Approximate values from a learned model (not first-principles results).

ML-DFT (r2SCAN) run on PtRhSc₂ (P4/mmm) finished: cohesive energy per atom = 6.00 eV/atom
ML-r2SCAN+rVV10 run on Cd7Sc32IrTe24 (P1) finished: cohesive energy per atom = 4.38 eV/atom